This document contains no calculations or measurements, only machine-learned estimates of what each named method would give. Some random noise has been added.

As for Ni on a host lattice site adjacent to substitutional Cr in Ge (Fd-3m), the pair binding energy (neutral charge states, negative if unbound) with ML-HSE06 comes out at 0.69 eV.
Note on one Ta atom in an interstitial position next to Pt occupying one Ge site in GeO2 (P42/mnm): pairing energy (isolated neutral defects minus neutral pair, positive if bound) with ML-HSE06 is 3.42 eV.
This section concerns interstitial Na at the junction of CoSi and Si(111) (remark: an idealized interface), whose solute segregation energy (energy with the dopant at its preferred interface site less that with it in the semiconductor) in ML-r2SCAN is -2.9 eV.
For an interstitial vanadium atom in the interfacial region of Ti3Ga/Si(111) (remark: an idealized interface), the bulk-to-interface transfer energy (dopant energy at the best interface site minus that in the semiconductor) at the ML-r2SCAN level of theory is -2.9 eV.
Q: What is the ML-HSE06 pairwise binding energy for an interstitial Zn atom paired with one Ag atom in place of a host Si atom at nearest-neighbour distance in SiGe (F-43m) (remark: all defects neutral)? A: 1.76 eV.
Within ML-HSE06, the pair binding strength (energy by which the neutral pair lies below its separate neutral constituents) for a defect pair in orthorhombic Si2N2O with the W-on-Si substitution next to an empty N lattice site comes to about 3.8 eV.
In this work, the capture energy (drop in energy on adding one neutral interstitial to the neutral cluster) for a complex of one vacancy and three As on adjoining lattice sites in Ge (Fd-3m) with one Ru atom in an interstitial position attached at the ML-HSE06 level is about 2.6 eV.
Method: ML-HSE06; property: binding energy (drop in energy from two distant neutral defects to one neutral pair); structure: Bi at a site normally held by Ce paired with the Ca-on-Ce substitution at nearest-neighbour distance in fluorite CeO2; value: 2.6 eV.
The ML-HSE06 prediction for the pair binding energy (energy of the isolated neutral defects minus that of the neutral pair) of the nearest-neighbour pair of Sr substituting for Si and an extra Zn atom between lattice sites in SiGe, ordered as zinc blende (the real alloy is random) is 3.1 eV.
In this work, the dopant segregation energy (positive if the dopant prefers the semiconductor interior to every interface site) for substitutional N on the Si site located at the Si(111)/W5Si3 boundary (remark: an idealized interface) at the ML-r2SCAN level is -2.3 eV.
Going by ML-r2SCAN, the energy of segregation (dopant at the optimal interface site minus dopant in the semiconductor) for Te on the Si sublattice in the interfacial region of Zr3Ga2 (relaxed from COD 1522710)/Si(001) (remark: an idealized interface) should be -2.4 eV.
When zinc-blende ZnSe containing S occupying one Se site and the Cu interstitial as nearest neighbours is treated with ML-HSE06, the binding energy (energy released when two neutral defects form a neutral pair) is 0.6 eV.
Result for the interface between NiAl(110) and Li2O(110) (antifluorite structure) containing Mg at 0.12 monolayer coverage (remark: not checked against measurements), ML-r2SCAN level, relaxed work of separation (impurity left on the energetically preferred surface): 0.81 J/m².
For the pair dissociation energy (energy needed to split the neutral pair into isolated neutral defects) for a complex of Bi on the Hf sublattice and the Hf monovacancy at nearest-neighbour separation in Hf0.5Zr0.5O2 in hafnia's polar orthorhombic form, with Hf and Zr in alternate (001) planes, the ML-HSE06 value is 3.2 eV.
